Crystal	Space group	System	Theory	Remark	Result
ZnSiAs₂	I4̄2d	Ga dopant on a Si site	an ML model of the study of a defect (r2SCAN, against HSE06's band edges)	further charges may be stable	ΔHf of the defect at EF = E_VBM + Eg/2 in its most favorable growth limit -0.4 eV
Tl₅Nb₂S₄Br₉	Immm	Fe dopant on a Nb site	an ML model of the study of a defect (r2SCAN+rVV10, against HSE06's band edges)	further charges may be stable	ΔHf of the defect at EF = E_VBM + Eg/2 in its most favorable growth limit 0.9 eV
KHfF₅	Immm	Mn dopant on a Hf site, at the defect's most favorable μ limit	ML-r2SCAN with HSE06 band edges	further charges may be stable	E_form (EF at midgap) 0.3 eV
AsP	Pnnm	Ni at an interstitial site	an ML model of the study of a defect (r2SCAN+rVV10, against HSE06's band edges)	further charges may be stable	ΔHf of the defect at EF = E_VBM + Eg/2 in its most favorable growth limit 1.4 eV